an ML model of the study of adsorption in HSE06+D4 (starting from r2SCAN's structures) predicts that a (010)-oriented surface of orthorhombic SmCoSi2 in Cmcm, orthorhombic has an adsorption energy of CO by HSE06+D4 of -1.7 eV.
ML-HSE06 with spin–orbit coupling predicts that the junction between InxGa1−xAs (x = 0.5625) and In0.125Ga0.875As0.125Sb0.875 on InP(001) (remark: this method failed a lab check) has a hole barrier from the first layer into the second of -0.8 eV.
ML-r2SCAN meta-GGA predicts that hexagonal Nb9O21(SbO4) in P-6m2, hexagonal has an electron effective mass of 1.3 electron masses.
ML-r2SCAN meta-GGA gives non-crystalline Fe61Co30B9 (remark: a learned potential made the glass; the modulus is about 15% above a fully relaxed glass's) a Young's modulus of 158 GPa.
ML-r2SCAN meta-GGA gives Y2Mn3Si5 in Ibam a predicted band gap of 0.0 eV.
ML-r2SCAN+rVV10 gives the Pd(001)/Zr-terminated Zr2SnC(0001) interface (remark: this method failed a lab check) a work of separation of 5.5 J/m².
ML-r2SCAN+rVV10 gives the (0001) surface of Cs2Sr in P63/mmc a work function of 2.1 eV.
ML-r2SCAN+U gives triclinic BaScCuCoO5 in P-1, triclinic (remark: without LO-TO splitting) a highest zone-center phonon of 669 cm⁻¹.
ML-r2SCAN+rVV10 gives Cc Cu2SiS3(010) on Fm-3m MgO(100) (remark: this method failed a lab check) a work of separation of 0.5 J/m².
ML-r2SCAN meta-GGA gives a (11-3)-oriented surface of monoclinic indium orthovanadate in P2_1/c, monoclinic an ionization energy of 7.8 eV.
ML-r2SCAN meta-GGA gives monoclinic RbTmP4O12 in P2_1/c, monoclinic a formation energy of -2.7 eV per atom.
ML-r2SCAN+U predicts that a (110)-oriented surface of tetragonal Mn2CoSi2O7 in P-42_1m, tetragonal (from the bulk band edges) has an ionization energy of 5.8 eV.
ML-DD-RSH-CAM gives the point defect V_N in monoclinic BaZn3TiN4 in Cm, monoclinic (remark: further charges may be stable) a transition level above valence band (+1/0) of 2.4 eV.
ML-HSE06 with spin–orbit coupling predicts that Al0.625Ga0.375As0.8125Sb0.1875/Hg0.0625Cd0.9375S0.0625Se0.9375 on Si0.75Ge0.25(001) (remark: this method failed a lab check) has a hole barrier from the first layer into the second of 0.7 eV.
ML-r2SCAN meta-GGA predicts that orthorhombic YTiAu6 in Pmm2, orthorhombic has a formation energy of -0.6 eV per atom.
ML-r2SCAN+U+rVV10 and HSE06 gives monoclinic Ni(HSO3)2·4H2O in C2/c, monoclinic a static dielectric constant of 4.9.
ML-r2SCAN meta-GGA gives a (11-24)-oriented surface of Hf2GeC MAX phase an adsorption energy of CO by r2SCAN of -1.9 eV.
ML-r2SCAN with hybrid band edges gives the a-Hf0.7Al0.3O1.85/InGaAs2 interface (remark: a learned potential made the glass; this method failed a lab check) an electron barrier of 3.0 eV.
ML-r2SCAN+rVV10 gives Pd(111) on LiTaO3(11−20) (lithium niobate structure) (remark: this method failed a lab check) a work of separation of 1.3 J/m².
ML-r2SCAN meta-GGA predicts that MnAuP in Pnma has a plasma frequency of 1.5 eV.
ML-r2SCAN meta-GGA gives hexagonal Th9ScZn4O18 in P-62c, hexagonal a bulk modulus of 150 GPa.
ML-r2SCAN meta-GGA gives cubic Sr3In2SnPd6 in Fm-3m, cubic a shear modulus of 22 GPa.
an ML model of a dielectric-dependent hybrid with spin–orbit coupling predicts that the junction between PbZrxTi1−xO3 (x = 0.25) and NaxAg1−xTaO3 (x = 0.5) on Ba0.5Pb0.5Hf0.75Sn0.25O3(001) (remark: this method failed a lab check) has an electron barrier from the first layer into the second of 0.4 eV.
ML-HSE06 hybrid DFT predicts that tetragonal strontium ferrate(VI) in I4_1/amd, tetragonal has a predicted band gap of 3.0 eV.
ML-GGA-PBEsol predicts that a (10-15)-oriented surface of trigonal AlV9S18 in P-3m1, trigonal has a surface energy of 0.4 J/m².
ML-r2SCAN meta-GGA predicts that the point defect V_Zn^{0} in hexagonal Hf2Sc4Mn2Zn2N3 in P-62m, hexagonal (in the zinc-rich limit) has a formation energy of 1.7 eV.
ML-r2SCAN+rVV10 gives (PbO)0.802(MgO)0.156(B2O3)0.042 glass (remark: a learned potential made the glass) a Young's modulus of 35 GPa.
ML-HSE06 with spin–orbit coupling gives the junction between CdxMg1−xS (x = 0.75) and Si on Ge(001) (remark: this method failed a lab check) a hole barrier from the first layer into the second of -1.5 eV.
ML-r2SCAN meta-GGA predicts that triclinic CrW2Mo2O15 in P-1, triclinic has an electron effective mass of 2.4 electron masses.
ML-r2SCAN+D3 gives Ge6Si15Se49S30 glass (remark: a learned potential made the glass) a formation energy of -0.2 eV/atom.
an ML model of a dielectric-dependent hybrid with spin–orbit coupling predicts that the junction between β-(InxGa1−x)2O3 (x = 0.25) and β-Ga2O3 on β-AlGaO3(010) (remark: this method failed a lab check) has a hole barrier from the first layer into the second of 0.1 eV.
ML-r2SCAN+rVV10 predicts that Zn9As25S66 glass (remark: a learned potential made the glass) has a Young's modulus of 17 GPa.